At the ML model of a dielectric-dependent hybrid + SOC level, the β-Ga₁.₂₅Al₀.₇₅O₃–β-AlGaO₃ heterointerface, strained to β-Al₀.₂₅In₀.₅Ga₁.₂₅O₃ (−201) (remark: this method failed a lab check) shows a band offset CBM(second layer) − CBM(first layer) of 0.2 eV.
At the ML model of a dielectric-dependent hybrid + SOC level, the Pb₀.₅Ca₀.₅TiO₃–LaSc₀.₅Ga₀.₅O₃ heterointerface, strained to SrTiO₃ (001) (remark: this method failed a lab check) shows a band offset CBM(second layer) − CBM(first layer) of 2.9 eV.